Calculated results with some random noise added

At the approximate HSE06 level, Ba on Hf's site next to In on Hf's site in monoclinic HfO2 in P21/c (remark: the host may rearrange around Ba_Hf–In_Hf(0); the host may rearrange around Ba_Hf(+1); a lower state of Ba_Hf(+1) may be missing) shows a binding energy (positive if they attract) (Ba_Hf(+1) + In_Hf(-1) → Ba_Hf–In_Hf(0)) of 1.04 eV. At the approximate HSE06 level, the Ca_Ga–Li_i pair in β-Ga2O3 shows a binding energy (positive if they attract) (Ca_Ga(0) + Li_i(+1) → Ca_Ga–Li_i(+1)) of 0.07 eV. According to approximate HSE06, the F_N–Mg_Ga pair in wurtzite GaN in No. 186 has a binding energy (positive if they attract) (between neutral defects) of 3.6 eV. According to approximate HSE06, the In_Ga–V_Ga pair in zinc-blende GaAs (remark: In_Ga–v_Ga can rearrange into a lower defect; v_Ga can rearrange into a lower defect) has a binding energy (positive if they attract) (In_Ga(0) + v_Ga(0) → In_Ga–v_Ga(0)) of -0.11 eV. At the approximate HSE06 level, Sn on Si's site next to interstitial Ni in diamond cubic Si in Fd-3m (remark: Sn_Si–Ni_i(0) is lower with its parts further apart) shows a binding energy (positive if they attract) (Sn_Si(0) + Ni_i(0) → Sn_Si–Ni_i(0)) of -0.18 eV. At the approximate HSE06 level, Si on Al's site next to a vacancy of Al in α-Al2O3 in R-3c (remark: Si_Al–v_Al(+3) can rearrange into a lower defect; the host may rearrange around Si_Al–v_Al(+3); Si_Al–v_Al can rearrange into a lower defect; v_Al(+2) can rearrange into a lower defect; the host may rearrange around v_Al(+2); v_Al can rearrange into a lower defect) shows a binding energy (positive if they attract) (Si_Al(+1) + v_Al(+2) → Si_Al–v_Al(+3)) of -0.76 eV. At the approximate HSE06 level, the Cl_C–H_i pair in 4H-SiC in No. 186 shows a binding energy (positive if they attract) (Cl_C(0) + H_i(-1) → Cl_C–H_i(-1)) of 1.59 eV. At the approximate HSE06 level, the V_O–V_Si pair in α-quartz SiO2 (remark: v_O–v_Si(-4) may not be converged; v_Si(-4) may not be converged) shows a binding energy (positive if they attract) (v_O(0) + v_Si(-4) → v_O–v_Si(-4)) of 0.28 eV. According to approximate HSE06, the F_O–N_O pair in monoclinic ZrO2 in No. 14 has a binding energy (positive if they attract) (F_O(+1) + N_O(-1) → F_O–N_O(0)) of 0.33 eV. According to approximate HSE06, Hf on In's site next to interstitial F in bixbyite In2O3 in Ia-3 (remark: Hf_In–F_i can rearrange into a lower defect; F_i(+1) can rearrange into a lower defect; F_i can rearrange into a lower defect) has a binding energy (positive if they attract) (Fermi level at the host's own trapped hole's level) of 0.4 eV.